Estimates, from a fitted model

Columns: ML-estimated bulk modulus K [GPa]; ML-estimated linear thermal expansion coefficient [10⁻⁶/K]; ML-estimated shear modulus [GPa]
SmCo4P12 is 154 8.3 112
CaReH9 is 29.4 23.9 20.7
Mg(IrO2)2 is 193 4.8 60
NaAg3P2O6F2 is 59 18.6 17.2
As0.05Si0.95 is 88 3.2 57
EuRhI2 is 29.9 20.4 13.5
Ce3Al0.1In0.9C0.934N0.025 is 58 9.8 33.1
Cd2Te7Os2 is 53 10.3 24.9
CsSn2F5 is 18.9 27.5 12.1
Zr6Si5 is 142 8.9 95
Si6As is 81 4.1 58
Co0.06Fe2.94Si is 170 11.9 82
BeAgSb is 73 16.7 29.9
HfN0.99Al0.01 is 266 7.8 167
CCsF2O3Y is 38.1 19.7 20.3
Mg0.04Cd0.96Se is 52 3.9 15.2
NbCoPt6 is 264 10.2 100
NH4P4O6Br is 18.3 25.1 11.1
NbH is 175 8.5 68
ZrNb2 is 139 7.4 24.1
ZrP2Pt4 is 211 10.3 52
Cu3Al2Si6O18 is 94 3.8 47.3
VPd is 191 9.9 89
Mg2SBr6 is 15.9 26.8 8.6